RbNb3O6(TeO3)2 (space group #57); ML-r2SCANh; static dielectric constant ε_0 26
SrMg5Zn2 (space group #71); ML-r²SCAN; plasma frequency ω_p 5.6 eV
amorphous Al71Zr24Hf5 oxide; ML-r2SCAN with HSE06's shift (remark: a learned potential made the glass; this method failed a lab check); predicted Tauc gap energy E_T 5.5 eV
diamond(111) contacted by Pt3Si; ML-r2SCAN with HSE06 band edges (remark: this method failed a lab check); n-type SBH 4.4 eV